Output of a DFT surrogate

Task: estimate the ML-r²SCAN+rVV10 with HSE06 band edges result for Fm-3m Pd(111) on I4/mmm Ba2ZrO4(001) (remark: this method failed a lab check).
Answer: Schottky barrier Φ_n 2.2 eV

Q: What does ML-r²SCAN+rVV10 with HSE06 band edges give for a Ti3Al (0001) contact on CaCN2 (01-12) (remark: this method failed a lab check)?
A: The Schottky barrier Φ_n is 1.5 eV.

Q: What does ML-PBEsol with spin–orbit coupling give for TiMo3 in Fm-3m, cubic?
A: The room-temperature resistivity is 8 micro-ohm cm.

Task: estimate the ML model of the study of adsorption in HSE06+D4 (starting from r²SCAN's structures) result for a (100)-oriented surface of MgSc4Co2AgSn4 in Fdd2, orthorhombic.
Answer: adsorption energy E_ads of CO calculated using HSE06 with the D4 dispersion correction -2.3 eV